Hf6Nb3SiGe2Pt3 [No. 187] / ML-PBEsol+SOC / resistivity ρ at 300 K: 101 uOhm cm
Mn2Al3Zn3 intermetallic [No. 59] / ML-r²SCAN / resistivity ρ at 300 K: 23.3 uOhm cm
Sr3Ni7B2 [R-3m] / ML-r²SCAN / resistivity ρ at 300 K: 26.5 uOhm cm
Dy6Mn23 [Fm-3m] / ML-r²SCAN / resistivity ρ at 300 K: 112 uOhm cm